Machine-learning estimates, not calculations

NbIr$_3$(110)/AuSn(10-11) stack / ML-estimated r2SCAN+rVV10 / work of separation W$_{sep}$ 3.51 J m⁻²
I41md TaP(001) on Pm-3m HoRh(100) / ML-estimated r2SCAN+rVV10 / work of separation W$_{sep}$ 5.28 J m⁻²
ZrGe$_2$(021)/Ag$_3$PO$_4$(110) stack / ML-estimated r2SCAN+rVV10 (remark: this method failed a lab check: work of separation) / work of separation W$_{sep}$ 1.41 J m⁻²
Al-ended LiAlO$_2$(101)–Ce(001) interface / ML-estimated r2SCAN+rVV10 (remark: this method failed a lab check: a work of adhesion's change between two substrates) / work of separation W$_{sep}$ 2.25 J m⁻²
Tb(10-11)/β-W(110) stack / ML-estimated r2SCAN+rVV10 / work of separation W$_{sep}$ 3.99 J m⁻²
Cu$_2$SnTe$_3$(010)/Zr$_2$InN(0001) stack / ML-estimated r2SCAN+rVV10 / work of separation W$_{sep}$ 2.51 J m⁻²
BaMg$_2$Sb$_2$(10-11)/SrMg$_2$N$_2$(0001) stack / ML-estimated r2SCAN+rVV10 / work of separation W$_{sep}$ 0.75 J m⁻²
Nb$_3$Au(111)/Rb$_2$TeCl$_6$(111) stack / ML-estimated r2SCAN+rVV10 (remark: this method failed a lab check: work of separation) / work of separation W$_{sep}$ 1.71 J m⁻²
Hf$_3$AlN(001)/Re(10-10) stack / ML-estimated r2SCAN+rVV10 / work of separation W$_{sep}$ 4.42 J m⁻²
NaRhO$_2$(0001)/SnSe(100) (Pnma) stack / ML-estimated r2SCAN+rVV10 / work of separation W$_{sep}$ 0.65 J m⁻²
TaS$_3$(10-2)/NaF(100) stack / ML-estimated r2SCAN+rVV10 (remark: this method failed a lab check: work of separation) / work of separation W$_{sep}$ 0.17 J m⁻²
BaZrO$_3$(100)/SrO(100) stack / ML-estimated r2SCAN+rVV10 / work of separation W$_{sep}$ 1.09 J m⁻²
P63/mmc PtSn(10-11) on P63/mmc Mg(0001) / ML-estimated r2SCAN+rVV10 / work of separation W$_{sep}$ 2.42 J m⁻²
cubic TaN(100)/NbAs$_2$(001) stack / ML-estimated r2SCAN+rVV10 / work of separation W$_{sep}$ 2.98 J m⁻²
hexagonal NbN(10-11)/cubic La(100) stack / ML-estimated r2SCAN+rVV10 / work of separation W$_{sep}$ 2.92 J m⁻²
AlB2-type YSi$_2$(11-20)/InS(010) stack / ML-estimated r2SCAN+rVV10 (remark: this method failed a lab check: work of separation) / work of separation W$_{sep}$ 0.94 J m⁻²
BeTe(111)A/K$_2$PdCl$_4$(100) stack / ML-estimated r2SCAN+rVV10 / work of separation W$_{sep}$ 0.21 J m⁻²
P-421m BaTe3(100) on P-1 Bi4O7(010) / ML-estimated r2SCAN+rVV10 / work of separation W$_{sep}$ 0.33 J m⁻²
Im-3m Mo(110) on P4mm BaTiO3(110) / ML-estimated r2SCAN+rVV10 (remark: this method failed a lab check: work of separation) / work of separation W$_{sep}$ 1.86 J m⁻²
hexagonal Co(0001)/Al(100) stack / ML-estimated r2SCAN+rVV10 / work of separation W$_{sep}$ 3.75 J m⁻²
PtSn(10-11)/Ta$_5$B$_6$(010) stack / ML-estimated r2SCAN+rVV10 / work of separation W$_{sep}$ 3.66 J m⁻²
Sr$_3$Sn$_2$O$_7$(100)/CuSbS$_2$(001) stack / ML-estimated r2SCAN+rVV10 / work of separation W$_{sep}$ 0.62 J m⁻²
Nb$_3$Au(110)/AuZn(110) stack / ML-estimated r2SCAN+rVV10 / work of separation W$_{sep}$ 3.49 J m⁻²
P42/mnm MoO2(100) on R3m NiS(02-21) / ML-estimated r2SCAN+rVV10 / work of separation W$_{sep}$ 0.74 J m⁻²